ML estimates (not simulated directly):

monoclinic (N2H6)2(N2H5)2(P6O18) (C2/m, No. 12) by ML-r2SCAN+rVV10 → hole effective mass mh* 13.2 m_0
orthorhombic Rb3Li3Np2Cu4P2Se14 (Pmn21, No. 31) by ML-r2SCAN+rVV10 → hole effective mass mh* 4.4 m_0
trigonal Fr2CsTaTe2Se2 (P-3m1, No. 164) by ML-r2SCAN+rVV10 → hole effective mass mh* 1.24 m_0
tetragonal CrHfVO6 (P42nm, No. 102) by ML-r2SCAN+U → hole effective mass mh* 3.8 m_0
orthorhombic RbBBr4 (Cmcm, No. 63) by ML-r2SCAN+rVV10 → hole effective mass mh* 2.80 m_0
monoclinic Te2S6 (P21/c, No. 14) by ML-r2SCAN+rVV10 → hole effective mass mh* 1.08 m_0
orthorhombic trisodium bismuthide (Aea2, No. 41) by ML-r2SCAN+rVV10 → hole effective mass mh* 0.75 m_0
TlBaF5 (Pmn21) by ML-r2SCAN+rVV10 → hole effective mass mh* 7.4 m_0
NaCa14Hf3TcN16 (Pmn21) by ML-DFT (r2SCAN) → hole effective mass mh* 6.0 m_0
monoclinic Cu4Ge11Te13 (Cm, No. 8) by ML-DFT (r2SCAN) → hole effective mass mh* 0.280 m_0
monoclinic Cs4K2Sr3Cd6Se12 (C2/m, No. 12) by ML-r2SCAN+rVV10 → hole effective mass mh* 1.43 m_0
monoclinic AgAuSc2O4 (P21, No. 4) by ML-r2SCAN+U → hole effective mass mh* 1.38 m_0
K4Zn2SnGe (Amm2) by ML-DFT (r2SCAN) → hole effective mass mh* 0.94 m_0
tetragonal Sr4P2O (I4/mmm, No. 139) by ML-DFT (r2SCAN) → hole effective mass mh* 0.87 m_0
trigonal calcium magnesium tungstate (P-3m1, No. 164) by ML-DFT (r2SCAN) → hole effective mass mh* 2.12 m_0
triclinic Cu6Ag3As3PbS15 (P1, No. 1) by ML-DFT (r2SCAN) → hole effective mass mh* 1.32 m_0